Estimated by a model fitted to DFT

ML-estimated r2SCAN+rVV10 run on Pnma LaRhO3(100) on Fm-3m Mg2Ge(110) finished: work of separation per unit area = 2.49 J/m²
ML-estimated r2SCAN+rVV10 run on F-43m InP(110) on F-43m ZnSe(110) finished: work of separation per unit area = 1.39 J/m²
ML-estimated r2SCAN+rVV10 run on I4/m Zr5Te4(100) on Pnma gadolinium orthogallate (001) (remark: this method failed a lab check: work of separation) finished: work of separation per unit area = 1.26 J/m²
ML-estimated r2SCAN+rVV10 run on P6_3mc aluminum nitride (11-20) on Pm-3m potassium auride oxide (100) finished: work of separation per unit area = 0.82 J/m²
ML-estimated r2SCAN+rVV10 run on Fd-3m SrPd2(100) on Cmcm YGe3(010) finished: work of separation per unit area = 2.91 J/m²
ML-estimated r2SCAN+rVV10 run on Cmc2_1 barium magnesium fluoride (010) on F-43m indium phosphide (110) finished: work of separation per unit area = 0.68 J/m²
ML-estimated r2SCAN+rVV10 run on Im-3m vanadium(110) on P2_1/m PbTi3O7(001) (remark: this method failed a lab check: work of separation) finished: work of separation per unit area = 3.11 J/m²
ML-estimated r2SCAN+rVV10 run on Pm-3n Nb3Pt(111) on Fm-3m thorium mononitride (100) finished: work of separation per unit area = 3.07 J/m²
ML-estimated r2SCAN+rVV10 run on R-3m Bi3Se4(0001) on I4/mmm Y2BiO2(103) finished: work of separation per unit area = 0.84 J/m²
ML-estimated r2SCAN+rVV10 run on R-3c nickel carbide (01-12) on P2_1/c hafnium oxide (10-1) (remark: this method failed a lab check: work of separation) finished: work of separation per unit area = 1.67 J/m²
ML-estimated r2SCAN+rVV10 run on Pm-3m BaMoO3(100) on Cmmm Nb5B6(010) finished: work of separation per unit area = 3.52 J/m²
ML-estimated r2SCAN+rVV10 run on I-42m Cu2HgGeS4(001) on Pnma CaSnO3(010) finished: work of separation per unit area = 0.9 J/m²
ML-estimated r2SCAN+rVV10 run on P4/mmm TiAlN2(001) [rock salt (100)] on I4/m Nb5Te4(110) finished: work of separation per unit area = 1.04 J/m²
ML-estimated r2SCAN+rVV10 run on P4_2/mnm tantalum dioxide (100) on Cmcm niobium monoboride (001) finished: work of separation per unit area = 2.17 J/m²
ML-estimated r2SCAN+rVV10 run on Cmce Bi2TeO6(010) on I4/mmm Sr3Ti2O7(001) finished: work of separation per unit area = 1.45 J/m²
ML-estimated r2SCAN+rVV10 run on I4/mmm hafnium dihydride (112) on R-3c ferric oxide (10-11) (remark: this method failed a lab check: work of separation) finished: work of separation per unit area = 2.76 J/m²
ML-estimated r2SCAN+rVV10 run on Pnma lanthanum ferrite (100) on Pnma calcium zirconate (100) finished: work of separation per unit area = 2.98 J/m²
ML-estimated r2SCAN+rVV10 run on Pm-3m SrTl(110) on Fd-3m ScNi2(100) finished: work of separation per unit area = 2.05 J/m²
ML-estimated r2SCAN+rVV10 run on Pbca zinc monoarsenide (001) on P2_12_12_1 barium germanate (001) finished: work of separation per unit area = 0.67 J/m²
ML-estimated r2SCAN+rVV10 run on interface between rhodium(111) and titanium disilicide (001) (C54 structure) (remark: this method has passed no lab check, and failed one on pairs that react) finished: interface separation energy = 4.97 J/m²
ML-estimated r2SCAN+rVV10 run on Pm-3m KMgH3(100) on I-42d MgGeP2(001) finished: work of separation per unit area = 1.37 J/m²
ML-estimated r2SCAN+rVV10 run on Fm-3m gold(110) on R3m germanium telluride (11-20) (remark: this method failed a lab check: work of separation) finished: work of separation per unit area = 1.32 J/m²
ML-estimated r2SCAN+rVV10 run on Pca2_1 hafnium oxide (210) on R-3m boron suboxide (01-12) finished: work of separation per unit area = 2.88 J/m²
ML-estimated r2SCAN+rVV10 run on Fd-3m LiZn(110) on Pnnm ruthenium diantimonide (010) (remark: this method failed a lab check: work of separation) finished: work of separation per unit area = 1.67 J/m²
ML-estimated r2SCAN+rVV10 run on Cmcm Pd3Te2(110) on I4/mmm In(110) finished: work of separation per unit area = 1.71 J/m²
ML-estimated r2SCAN+rVV10 run on Pnnm ruthenium diantimonide (010) on I4/mmm Ca2ZnN2(110) finished: work of separation per unit area = 0.91 J/m²
ML-estimated r2SCAN+rVV10 run on C2/m Ti8Se3(001) on F-43m aluminum arsenide (110) (remark: this method failed a lab check: work of separation) finished: work of separation per unit area = 1.77 J/m²
ML-estimated r2SCAN+rVV10 run on Fm-3m tantalum carbide (100) on I4/mmm Ba2ZnN2(001) (remark: this method failed a lab check: work of separation) finished: work of separation per unit area = 1.07 J/m²
ML-estimated r2SCAN+rVV10 run on P-3m1 dititanium oxide (01-11) on Fm-3m lutetium monosulfide (100) finished: work of separation per unit area = 1.48 J/m²
ML-estimated r2SCAN+rVV10 run on P6_3/mmc manganese arsenide (10-10) on I4/mcm dimolybdenum boride (101) finished: work of separation per unit area = 2.9 J/m²
ML-estimated r2SCAN+rVV10 run on Pnma zirconium monogermanide (010) on Fm-3m cesium hexachloroplumbate(IV) (110) (remark: this method failed a lab check: work of separation) finished: work of separation per unit area = 1.74 J/m²
ML-estimated r2SCAN+rVV10 run on Pm-3m YZn(111) on Fm-3m lanthanum phosphide (100) (remark: this method failed a lab check: work of separation) finished: work of separation per unit area = 1.71 J/m²